{"formula": "Sc₄Zr₃O₁₂", "sg": "P321", "xc": "ML-G0W0 with spin-orbit coupling", "estimated energy band gap [eV]": 6.1}
{"formula": "SbVO5", "sg": "P21/c", "case": "(001) surface, from the bulk band edges", "xc": "ML-HSE06", "ionization potential [eV]": 9.9}
{"formula": "melt-quenched amorphous Si-Ti-Ta-O-N (cation ratio Si:Ti:Ta = 64:27:9, N/(N+O) = 0.1)", "xc": "ML-r2SCAN", "remark": "a learned potential made the glass", "ΔEf [eV/atom]": -2.7}
{"formula": "BaRa6B8O19", "sg": "Pmna", "case": "(111) surface, from the bulk band edges", "xc": "ML-HSE06", "ionization potential [eV]": 5.5}
{"formula": "Li2YNpO6", "sg": "R-3", "case": "(10-11) surface", "xc": "ML-r2SCAN", "ionization potential [eV]": 5.9}
{"formula": "Mo₂Cu₃AuGe₄", "sg": "P4̄m2", "xc": "ML-r2SCAN", "G [GPa]": 53}
{"formula": "HfNi₁₂Zn₃", "sg": "P4/mmm", "case": "(103) facet", "xc": "ML-RPBE", "nitrogen adsorption energy calculated with the RPBE functional [eV]": -0.6}
{"formula": "Ba₅(AsO₄)₃F", "sg": "P6₃/m", "case": "(112̄0) facet, from the bulk band edges", "xc": "ML-HSE06", "ionization potential [eV]": 6.6}
{"formula": "melt-quenched amorphous Si-Mg-O-N (cation ratio Si:Mg = 86:14, N/(N+O) = 0.32)", "xc": "an ML model of a learned potential", "ρ [g/cm3]": 2.6}
{"formula": "Mn2Hf(SeO3)2F2", "sg": "Cmce", "case": "O vacancy", "xc": "ML-DD-RSH-CAM", "remark": "further charges may be stable", "(+1/0) charge transition level above the VBM [eV]": 3.0}
{"formula": "Ac₃CuSiS₇", "sg": "P6₃", "case": "pair of Cu_Si and Si_Cu antisite defects, charge: 0", "xc": "ML-r2SCAN", "E_f (close antisite pair) [eV]": 2.8}
{"formula": "melt-quenched amorphous Si-Y-O-N (cation ratio Si:Y = 58:42, N/(N+O) = 0.38)", "xc": "ML-HSE06", "remark": "a learned potential made the glass", "estimated bandgap energy with band tails included [eV]": 4.4}
{"formula": "TbLa₃O₆", "sg": "Ia3̄", "xc": "ML-HSE06", "formation enthalpy [eV/atom]": -3.5}
{"formula": "ZnS/AlSb₀.₅₆₂₅As₀.₄₃₇₅ grown on GaAs(001)", "xc": "ML-HSE06 + SOC", "remark": "this method failed a lab check", "valence band offset ΔEv (positive if lower in AlAs₀.₄₃₇₅Sb₀.₅₆₂₅) [eV]": -1.8}
{"formula": "AlP₀.₆₂₅As₀.₃₇₅/Al₀.₂₅Ga₀.₇₅As₀.₃₇₅P₀.₆₂₅ grown on GaAs₀.₄₃₇₅Sb₀.₅₆₂₅(110)", "xc": "ML-HSE06 + SOC", "remark": "this method failed a lab check", "conduction band offset ΔEc (positive if lower in AlAs₀.₃₇₅P₀.₆₂₅) [eV]": -0.1}
{"formula": "Sr₃Cd₂P₂S₂", "sg": "Aea2", "xc": "ML-HSE06", "estimated energy band gap [eV]": 1.9}
{"formula": "CaAg₂F₆", "sg": "P1̄", "xc": "ML-HSE06", "estimated energy band gap [eV]": 2.8}
{"formula": "melt-quenched amorphous AlTaGeOx (Al:Ta:Ge = 70:18:12)", "xc": "ML-r2SCAN", "remark": "a learned potential made the glass", "estimated bandgap energy with band tails included [eV]": 4.0}
{"formula": "a-Fe–Bi–B (77 at.% Fe, 7 at.% Bi and 16 at.% B)", "xc": "ML-r2SCAN", "remark": "a learned potential made the glass", "ρ [g/cm3]": 7.9}
{"formula": "Pd2VTe3", "sg": "P21/m", "case": "(11-1) surface", "xc": "ML-r2SCAN", "WF [eV]": 4.9}
{"formula": "TmAgSe2", "sg": "P212121", "case": "Tm on Ag's site, in the growth that favours it most", "xc": "ML-r2SCAN with HSE06 band edges", "remark": "further charges may be stable", "defect formation enthalpy with the Fermi energy at midgap [eV]": 2.2}
{"formula": "CuAl₃O₆", "sg": "Ia3̄", "xc": "ML-r2SCAN and HSE06", "static k value": 11}
{"formula": "melt-quenched amorphous Ge–Si–Te (27 at.% Ge, 16 at.% Si and 57 at.% Te)", "xc": "ML-r2SCAN+rVV10", "remark": "a learned potential made the glass", "energy of formation [eV/atom]": 0.1}
{"formula": "BaMgSn2Se6", "sg": "P-62m", "case": "neutral Ba vacancy, Ba-rich", "xc": "ML-r2SCAN", "ΔEf [eV]": 6.7}